Surrogate-model predictions

rutile SnO2, interstitial C atom in the first coordination shell of substitutional Y on the Sn site / surrogate HSE06 (remark: shallow levels aren't counted) / E(+3/+1) − E_VBM 2.36 eV
wurtzite ZnO, interstitial C, q = -2 / estimated r2SCAN / long-range migration barrier 1.44 eV
molybdenite (MoS2) in P63/mmc, F on S's site next to interstitial O / ML-estimated HSE06 / binding energy of the complex formed via F_S(0) + O_i(0) → F_S–O_i(0) 0.51 eV
wurtzite AlN, complex of Zn at an Al site and a Co interstitial / ML-estimated HSE06 (remark: shallow levels aren't counted) / energy of the 0/-1 transition above the valence band top 5.11 eV